# Surrogate-model predictions (not first-principles results)

| Formula | Space group | System | Method | Remark | Result |
|---|---|---|---|---|---|
| amorphous Sb66Y25Al9 oxide | - | - | an ML model of a learned potential | - | mass density (ρ) 4.59 g cm⁻³ |
| H2Li2O10P2RhV | P-1 | - | ML-HSE | - | estimated energy band gap 3.09 eV |
| (10-10)-oriented Bi2ClDyS4 surface | P63/m | - | ML-r²SCAN | 4f levels left out | ionisation energy 6.24 eV |
| film of VGe2 on GaP(100) | - | - | ML-r²SCAN | - | interfacial energy 1.08 J/m2 |
| Sc(0001) on C-terminated tungsten carbide-structured MoC(0001) | - | - | ML-r2SCAN+rVV10 | this method failed a lab check | interfacial cleavage energy 6.27 J/m2 |
| amorphous Si-Sc-Ta-O-N (cation ratio Si:Sc:Ta = 76:12:12, N/(N+O) = 0.27) | - | - | ML-r²SCAN | a learned potential made the glass | estimated electronic gap counting tail states 2.86 eV |
| amorphous Si29Te71 | - | - | ML-r2SCAN+rVV10 | a learned potential made the glass | mass density (ρ) 4.51 g cm⁻³ |
| film of La3Sn7 on GaN(000-1) | - | - | ML-r2SCAN with HSE06 band edges | this method failed a lab check | Φ_Bn 1.24 eV |
| amorphous As–Sb–Te–S (28 at.% As, 13 at.% Sb, 34 at.% Te and 25 at.% S) | - | - | an ML model of a learned potential | - | mass density (ρ) 4.76 g cm⁻³ |
| (111)-oriented Ag2Ga2Se3Te surface | C2 | - | ML-r²SCAN | - | E_surf 0.35 J/m2 |
| amorphous Si32S68 | - | - | ML-r2SCAN+rVV10 | a learned potential made the glass | energy of formation ΔE_f -0.61 eV atom⁻¹ |
| amorphous ZnAlGeGaOx (Zn:Al:Ge:Ga = 62:26:7:5) | - | - | ML-r2SCAN+rVV10 | a learned potential made the glass | energy of formation ΔE_f -2.08 eV atom⁻¹ |
| amorphous AlCaSiOx (Al:Ca:Si = 44:42:14) | - | - | ML-r²SCAN | a learned potential made the glass | total dielectric constant (electronic + ionic) 9.6 |
| K2Mn2S3 | I213 | - | ML-G0W0 with spin-orbit coupling | - | estimated energy band gap 3.72 eV |
| VSi2 on GaN(10-10) | - | - | ML-r²SCAN | - | interfacial energy 2.00 J/m2 |
| H4N2Sr3 | R-3m | - | ML-r²SCAN | - | estimated energy band gap 2.10 eV |
| (100)-oriented MoPSb surface | C2/m | - | ML-RPBE | - | E_surf 0.35 J/m2 |
| Eu | I41/amd | isolated Y impurity | ML-r²SCAN | - | solution energy relative to the elemental solute 0.50 eV |
| (110)-oriented Br3F6La2Y surface | P4/mmm | from the bulk band edges | ML-r²SCAN | - | ionisation energy 7.55 eV |
| NaNdBr4 | P-1 | (11-1) surface | ML-r2SCAN+rVV10 | - | E_surf 0.25 J/m2 |
| amorphous Si-Mg-O-N (cation ratio Si:Mg = 90:10, N/(N+O) = 0.37) | - | - | ML-r²SCAN | a learned potential made the glass | per-atom formation energy -2.13 eV atom⁻¹ |
| CePu2Rb3S6 | C2/m | rubidium vacancy | ML-r2SCAN with HSE06 band edges | further charges may be stable | trap level E_t − E_v (0/-) 0.77 eV |
| amorphous Si53Y23B13Ti11 oxide | - | - | ML-r²SCAN | a learned potential made the glass | total dielectric constant (electronic + ionic) 8.0 |
| amorphous As–Te (43 at.% As and 57 at.% Te) | - | - | ML-r2SCAN+rVV10 | a learned potential made the glass | Young's modulus (Y) 19.5 GPa |